ML estimates for materials that may not exist.

## P6<sub>3</sub>/mmc Cr<sub>2</sub>AlC(0001) on top of Cmce KO(010)
ML-r2SCAN+rVV10 with HSE06 band edges results
remark: this method failed a lab check
barrier height Φ<sub>Bn</sub>: 2.71 eV

## Cu3Al on amorphous HfO2
ML-DFT-r2SCAN results
remark: a learned potential made the glass; this method failed a lab check
effective work function (EWF): 3.85 eV

## amorphous Si40B37Co23 oxide
ML-r2SCAN+rVV10 results
remark: a learned potential made the glass
elastic modulus: 47.7 GPa

## Ir<sub>5</sub>LaSi<sub>2</sub>(105) (space group Immm, No. 71)
ML-RPBE results
H adsorption energy (RPBE): -0.68 eV

## VHgLiO<sub>4</sub> (space group Cmcm, No. 63)
ML-r2SCAN+U results
shear modulus μ: 25.3 GPa

## InHgKF<sub>6</sub> (space group P-31c, No. 163)
ML-r2SCAN+U results
shear modulus μ: 10.9 GPa

## Ir<sub>2</sub>Cr<sub>3</sub>KS<sub>8</sub> (space group C2/m, No. 12)
ML-r2SCAN and r2SCAN+rVV10 results
low-frequency dielectric constant: 13.5

## amorphous 40.3La<sub>2</sub>O<sub>3</sub>·50.7SiO<sub>2</sub>·9Ta<sub>2</sub>O<sub>5</sub>
ML-r2SCAN+rVV10 results
remark: a learned potential made the glass
formation energy per atom: -3.47 eV per atom